formula; space group; case; theory; remark; result
Cu2InGaSeS3; P1, No. 1; interstitial magnesium; an ML model of the study of a defect (r²SCAN, against HSE06's band edges); further charges may be stable; ΔH_f of the defect at E_F = E_VBM + E_g/2 in its most favorable growth limit 2.5 eV
ordered In0.5Ga0.5P; R3m, No. 160; tin substitutional on gallium, in the growth that favours it most; ML-r²SCAN with HSE06 band edges; further charges may be stable; formation energy with the Fermi level at midgap 0.0 eV
Cd3Te2S; P3m1, No. 156; iron substitutional on cadmium; an ML model of the study of a defect (r²SCAN+rVV10, against HSE06's band edges); further charges may be stable; ΔH_f of the defect at E_F = E_VBM + E_g/2 in its most favorable growth limit 0.4 eV
Sr2GaAlSe5; Cmc2_1, No. 36; fluorine substitutional on selenium, in the growth that favours it most; ML-r²SCAN+rVV10 with HSE06 band edges; further charges may be stable; formation energy with the Fermi level at midgap 0.8 eV